| crystal | space group | case | method | remark | result |
|---|---|---|---|---|---|
| CoGaO3 | R3c | - | ML-DD-r²SCANH | - | offset of the lowest direct gap above the band gap computed with DD-r²SCANH 0.086 eV |
| ZnLi4As12 | P21/c | - | ML-DFT (r2SCAN) | - | crystal density 4.32 g/cm^3 |
| Zn2Sr2O2TeS | P3m1 | T = 300 K | ML-DFT (r2SCAN) | - | 50% thermal conductivity accumulation frequency 55.0 cm⁻¹ |
| ZrSr2Se4 | Pbam | - | ML-r²SCAN+rVV10 | - | cohesion energy 4.94 eV/atom |
| IrPdMg2B6 | P21/c | - | ML-DFT (r2SCAN) | - | unsigned degree of spin polarisation at E_F 4.2 % |
| Hf6La4AcGe3N17 | P-1 | - | ML-DFT (r2SCAN) | - | magnetic moment per atom 0.000 μB per atom |
| Ir12Cu6TaSc2Ba18 | P-4m2 | - | ML-DFT (r2SCAN) | - | reflectivity at the bottom of the spectral dip 40.9 % |
| MgB2O4 | P4122 | - | ML-DFT (r2SCAN) | - | 44 component of the elastic stiffness tensor in Voigt notation 140.5 GPa |
| Cs3KSb2O5 | Cm | - | ML-r²SCAN+rVV10 | - | valence band DOS mass 3.72 m_0 |
| BaGaPd2I | Pmn21 | - | ML-DFT (r2SCAN) | - | longitudinal sound velocity 3.02 km s⁻¹ |
| ScRh3 on 4H-SiC(0001) | - | - | ML-r²SCAN with HSE06 band edges | this method failed a lab check | Schottky barrier Φ_p 1.70 eV |
| In3PtNi2Y3 | P-62m | - | ML-DFT (r2SCAN) | - | imaginary dielectric function ε_2 (interband only) at 1 eV 21.0 |
| ScSe2 | C2/m | substitutional phosphorus on the selenium site (PSe), at the allowed chemical potentials that minimize its formation energy | ML-r²SCAN with HSE06 band edges | further charges may be stable | formation energy in the +1 charge state with the Fermi level at the valence band maximum 1.97 eV |
| CdGdInSe3 | Cmcm | - | ML-r²SCAN+rVV10 and r²SCAN | - | polaron mass for holes 0.87 m_0 |
| CuCaH3 | Cmc21 | - | ML-r²SCAN shifted to the HSE06 gap | - | n_c(589 nm) 2.63 |
| YCu5 (0001) on top of LiRhO2 (0001) | - | - | ML-r²SCAN+rVV10 | - | minimum distance across the interface d_min 2.20 Å |
| Ca3Pt | Pnma | - | ML-DFT (r2SCAN) | - | longitudinal sound velocity 3.54 km s⁻¹ |
| PtSrSO6 | P312 | - | ML-r²SCAN shifted to the HSE06 gap | - | n_o(589 nm) 2.12 |
| IrNi3Sr2As4 | P-4m2 | - | ML-DFT (r2SCAN) | - | maximum plasma frequency 4.11 eV |
| Pb6Pt8Sc6Ca11 | P-4m2 | - | ML-DFT (r2SCAN) | - | reflectivity at the bottom of the spectral dip 41.1 % |
| Si18Ni7PdRh3 | Immm | - | ML-DFT (r2SCAN) | - | electronic DOS g(E_F) 0.230 per eV per atom |
| Zn5AuLa6 | Immm | - | ML-DFT (r2SCAN) | - | dip position in the reflection spectrum 664 nm |
| WCoPt | Imm2 | - | ML-DFT (r2SCAN) | - | imaginary dielectric function ε_2 (interband only) at 5 eV 11.2 |
| Bi2OS2 (001) on top of InP (110) | - | - | ML-r²SCAN+rVV10 with HSE06 band edges | - | conduction-band edge of Bi2OS2 above that of InP -0.73 eV |
| PbOHCl | Cccm | - | ML-DFT (r2SCAN) | - | θ_D (from mean phonon frequency) 1013 K |
| CrScZnS4 | Imma | - | ML-r²SCAN with spin–orbit coupling | - | conduction-band spin splitting 0.0 meV |
| TiC (100) on top of CuAl2 (101) | - | - | ML-r²SCAN+rVV10 | - | CPD -0.04 eV |
| SrGeRuSe5 | R-3 | - | ML-DFT (r2SCAN) | - | 11 component of the elastic stiffness tensor in Voigt notation 87 GPa |
| PdPrSi | P21/c | - | ML-DFT (r2SCAN) | - | Poisson's coefficient ν 0.322 |
| Ni2Y6Ge | Immm | - | ML-DFT (r2SCAN) | - | imaginary part of the dielectric function at 633 nm 17.8 |
| Cr2Mn | Cmcm | - | ML-DFT (r2SCAN) | - | interconnect figure of merit ρλ 14.0 ×10⁻¹⁶ Ω m² |
| VTaAg6Se8 | P-4m2 | - | ML-r²SCAN+rVV10 and r²SCAN | - | highest LO frequency of the IR-active modes 308 cm⁻¹ |